Estimated by a model fitted to DFT

{"formula": "Ru(0001)/LaCuOSe(101)", "xc": "estimated r2SCAN+rVV10", "remark": "this method failed a lab check: work of separation", "work of separation [J m-2]": 1.99}
{"formula": "TiW(100) [bcc (100)]/Mo(100)", "xc": "estimated r2SCAN+rVV10", "work of separation [J m-2]": 7.14}
{"formula": "Fd-3m NdPt2(100) on Fm-3m Cs2TeBr6(100)", "xc": "estimated r2SCAN+rVV10", "remark": "this method failed a lab check: work of separation", "work of separation [J m-2]": 1.07}
{"formula": "LaCd(100)/MoC(11-20)", "xc": "estimated r2SCAN+rVV10", "work of separation [J m-2]": 3.12}